## V6CrRu (Pm-3)
ML-r2SCAN, quasi-harmonic to first order results
mean linear thermal expansion coefficient at 300 K from r2SCAN: 6.8 ×10⁻⁶ K⁻¹

## Y₅Sn₃/ZnO (101̄0)
ML-r²SCAN results
specific interface energy γi: -3.82 J m⁻²

## Cs2CaSb4O12 (R-3)
ML-r2SCAN+rVV10 results
rigidity modulus: 34.3 GPa

## tetragonal Rb₃NpSc₆Al₃S₁₇ (#120)
ML-r2SCAN+rVV10 results
electron band mass: 10.2 m_e